These calculated values have been blurred a little, so none is exact

ordered Hf0.5Zr0.5O2 (space group Pc), Y–W defect pair (Y_Zr–W_Hf), ordered arrangement of the alloy atoms; approximate HSE06; binding energy (W_Hf^{••} + Y_Zr′ -> (W_Hf-Y_Zr)^{•}, positive means attraction): 0.55 eV
hafnon (HfSiO4), H–Y defect pair (H_i–Y_Hf); approximate HSE06; ε(+/0) − Ev: 0.05 eV
cubic BAs (space group F-43m), As on B's site next to interstitial H; approximate HSE06; binding energy (neutral pair from neutral constituents, positive means attraction): 1.31 eV
zinc-blende GaAs (space group F-43m), Te–As defect pair (Te_As–As_Ga); approximate HSE06; binding energy (As_Ga^{×} + Te_As^{•} -> (As_Ga-Te_As)^{•}, positive means attraction): 0.75 eV